- Ce2Mn3Os4 (#123): ML-r2SCAN average phonon frequency 140 1/cm